Estimates, from a fitted model

ML-estimated mean atomic volume [Å³ per atom]:
Ba2AlCO3F5 is 13.97
Cu2Nb4O11 (copper niobium oxide) is 11.86
Ca3As is 31.3
FeSiAl is 12.70
Cu-Pd compound Cu7Pd is 12.20
Cu2RbSb2H3Br2O8 is 14.83
Bi3NbO7 (bismuth niobium oxide) is 14.65
CuCo2S3.09Se0.91 (space group Fd-3m) is 15.60